Surrogate-model predictions

ML-estimated HSE06 run on monoclinic HfO2, complex of C in place of one O atom and W substituting for Hf finished: binding energy (positive if they attract) (between neutral defects) = 3.41 eV